Estimates from a network trained on simulations for possibly hypothetical materials

crystal; space group; system; theory; remark; formation energy of the defect with the Fermi level at mid-gap, under growth conditions that favour it [eV]
MgZn2Te3; Cc; interstitial Na; an ML model of the study of a defect (r2SCAN+rVV10, against HSE06's band edges); further charges may be stable; 0.96